Estimates, from a fitted model

Columns: ML-estimated E_g [eV]; ML-estimated thermal conductivity κ [W/(m K)]; ML-estimated bulk modulus [GPa]
Bi5K3O6Te3: 1.08 1.02 40.0
Sn3As4: 0.58 12.5 48.1
AgCuIn2Te4: 0.91 1.87 38.1
Mg2SrBa2Te5: 2.47 0.84 33.9
Al0.0045Cd0.365Ga0.4485Se: 2.28 1.75 42.1
BaSrSiTe0.6Se3.4: 2.59 0.69 33.3
Pb0.96Sn0.04Te: 0.26 1.84 41.2
CdPr2S4: 2.31 1.59 70
Al0.85Ga0.15N: 5.46 23.6 204
Ca6Cd5P8Sr: 1.74 2.39 57
Ca5Nb4O15: 4.06 1.93 135
As2Br3Pt4: 1.53 4.88 41.6
BrHg3PSe4: 2.25 0.395 28.5
tetragonal Cd2HgMgTe4 (space group I-4, #82): 1.30 1.00 38.5
Ba2InLaSe5: 2.31 0.66 42.2
Ni(HS)2: 1.75 5.01 29.8